In<sub>0.875</sub>Ga<sub>0.125</sub>As/GaAs<sub>0.875</sub>P<sub>0.125</sub> heterostructure, (001) orientation, at the in-plane lattice constant of Al<sub>0.125</sub>Ga<sub>0.875</sub>As by ML-HSE06 with spin–orbit coupling (remark: this method failed a lab check) -> valence band step from GaAs<sub>0.875</sub>P<sub>0.125</sub> to In<sub>0.875</sub>Ga<sub>0.125</sub>As 0.35 eV